Rough figures, taken from calculations and perturbed at random

| Crystal | Symmetry | Case | Method | Remark | Result |
|---|---|---|---|---|---|
| Si2N2O | Cmc21 | B_Si substitution next to an extra, interstitial hydrogen atom | approximate HSE06 | - | equilibrium binding energy at the valence band's top 0.2 eV |
| hexagonal La2O3 | - | nearest-neighbor pair of an Y atom occupying a La site and N on the O site | approximate HSE06 | the host may rearrange around N_O–Y_La(+2) | +2/0 level relative to the VBM 1.39 eV |
| ZrSiO4 | I41/amd | Al on Si's site next to F on O's site | approximate HSE06 | - | transition level for 0/-1 relative to the VBM 5.76 eV |
| Hf0.5Zr0.5O2 in hafnia's polar orthorhombic form, with Hf and Zr in alternate (001) planes | - | vacant hafnium site | approximate HSE06 | the host may rearrange around v_Hf(-1); v_Hf can rearrange into a lower defect | transition level above valence band (-1/-2) 1.46 eV |